# Approximate values from a learned model for possibly hypothetical materials

compound	theory	remark	result
melt-quenched amorphous Si0.82La0.14Al0.04O1.14N0.51	ML-r²SCAN	a learned potential made the glass	predicted gap with tail states 3.4 eV
melt-quenched amorphous Ge17Sb32S51 (at.%)	ML-HSE	a learned potential made the glass	predicted gap without tail states 2.0 eV
melt-quenched amorphous Ge11Sb18Se71 (at.%)	ML-HSE	a learned potential made the glass	predicted gap without tail states 1.9 eV
amorphous Si50Sr23Ta16La11 oxynitride with 23% N	ML-HSE	a learned potential made the glass	predicted gap with tail states 4.1 eV
amorphous As50Ge8Se25Te17	ML-HSE	a learned potential made the glass	predicted gap without tail states 1.7 eV
melt-quenched amorphous Si8Sb13Se79 (at.%)	ML-r2SCAN+D3	a learned potential made the glass	predicted gap without tail states 1.4 eV
melt-quenched amorphous Ge0.7Sr0.2Mg0.1O1.37N0.22	ML-HSE	a learned potential made the glass	predicted gap with tail states 3.9 eV
amorphous Mg53Sb47 oxynitride with 37% N	ML-r²SCAN	a learned potential made the glass	predicted gap with tail states 2.2 eV
melt-quenched amorphous (SiO2)0.54(SrO)0.25(MgO)0.21	ML-HSE	a learned potential made the glass	predicted gap with tail states 5.4 eV
melt-quenched amorphous (Al2O3)0.22(SiO2)0.415(MgO)0.327(Sc2O3)0.038	ML-r²SCAN	a learned potential made the glass	predicted gap with tail states 4.3 eV
melt-quenched amorphous Si0.67Al0.17Y0.16O1.1N0.49	ML-HSE	a learned potential made the glass	predicted gap with tail states 4.6 eV
melt-quenched amorphous Ge42As58 (at.%)	ML-HSE	a learned potential made the glass	predicted gap without tail states 1.6 eV
melt-quenched amorphous GeO2–TiO2 (69 mol% GeO2, 31 mol% TiO2)	ML-HSE	a learned potential made the glass	predicted gap with tail states 4.6 eV
melt-quenched amorphous As62Se10S28 (at.%)	ML-HSE	a learned potential made the glass	predicted gap without tail states 2.1 eV
melt-quenched amorphous Se60Ge20Si20	ML-HSE	a learned potential made the glass	predicted gap without tail states 2.5 eV
melt-quenched amorphous As19Sb4Se17S60 (at.%)	ML-HSE	a learned potential made the glass	predicted gap without tail states 2.5 eV